# Approximate values from a learned model

With ML-r²SCAN, we obtain for amorphous Fe78Ca22 oxynitride with 15% N (remark: a learned potential made the glass) a static dielectric constant ε<sub>0</sub> of 14.5.